triclinic Mg<sub>3</sub>Ge<sub>2</sub>Al<sub>6</sub>O<sub>16</sub> (space group P-1) / ML-DFT-r2SCAN / mean electron mass: 0.42 m_e
hexagonal manganese germanide (Mn<sub>3</sub>Ge) (space group P6<sub>3</sub>/mmc), Ge–Mn antisite pair, charge: 0 / ML-DFT-r2SCAN / energy to exchange two nearby atoms: 1.19 eV
orthorhombic Ag<sub>2</sub>PbSe<sub>2</sub>S (space group Cmc2<sub>1</sub>) / ML-DFT-HSE06 / predicted band gap: 0.10 eV
BaCaSn (space group Pnma) / ML-DFT-r2SCAN / electronic permittivity: 14.4
orthorhombic titanium tin oxide (TiSnO<sub>4</sub>) (space group Cmm2) / ML-r2SCAN+rVV10 / mean electron mass: 1.11 m_e
Pb<sub>3</sub>Ta/a-ZrO<sub>2</sub> gate stack / ML-DFT-r2SCAN (remark: a learned potential made the glass; this method failed a lab check) / effective work function: 4.16 eV
triclinic calcium lead oxide (CaPb<sub>2</sub>O<sub>5</sub>) (space group P-1), Ca–Pb antisite pair, charge: 0 / ML-DFT-r2SCAN / energy to exchange two nearby atoms: 0.82 eV
orthorhombic bismuth scandate (space group Pnma), substitutional Y on the Bi site (YBi) / ML-r2SCAN with HSE06 band edges (remark: further charges may be stable) / transition level above valence band (0/-1): 3.55 eV